| Compound | Space group | Functional | Product of resistivity and mean free path [×10⁻¹⁶ Ω m²] |
|---|---|---|---|
| La2Mg2Sn | C2/m | ML-r²SCAN | 37.2 |
| Y5BaZn4 | P4/mmm | ML-r²SCAN | 20.0 |
| Ce3CuIn3Si2 (cerium copper indium silicide) | No. 189 | ML-r²SCAN | 38.2 |
| CeTlGaOsPt2 | No. 123 | ML-r²SCAN | 16.7 |
| intermetallic SrYGa2 | No. 38 | ML-r²SCAN | 27.8 |
| Zr6SiN | R-3m | ML-r²SCAN | 20.7 |
| CaMgSc2Ga4Pt4 | No. 160 | ML-r²SCAN | 13.8 |
| Sc2NbGe (scandium niobium germanide) | No. 225 | ML-r²SCAN | 13.6 |
| intermetallic Ga14InSn | No. 123 | ML-r²SCAN | 7.1 |
| intermetallic Ba3Ir4Fe4 | No. 217 | ML-r²SCAN | 42.3 |
| intermetallic MgCa14Pt | No. 123 | ML-r²SCAN | 22.4 |
| Hf4Ta6AlC7 (hafnium tantalum aluminum carbide) | No. 12 | ML-r²SCAN | 24.6 |